# Machine-learning estimates for real and hypothetical materials (not simulated directly)

ML-r²SCAN with HSE06 band edges run on HfRu on Ge(110) (remark: this method failed a lab check) finished: electron Schottky barrier = 0.48 eV